Values estimated by a neural network for materials that may not exist (not calculations):

* K2Ba2(SO4)3 (P213), (100) surface: ML-DFT-r2SCAN specific surface energy 0.41 J/m2
* Sr2CaMn9 (R-3m): ML-DFT-r2SCAN G 29.7 GPa
* InRe4 (R-3m), (10-11) surface: ML-r2SCAN+rVV10 specific surface energy 2.49 J/m2
* NiSn(BO3)2 (R-3), neutral O monovacancy (V_O), O-rich: ML-r2SCAN+U formation enthalpy 5.74 eV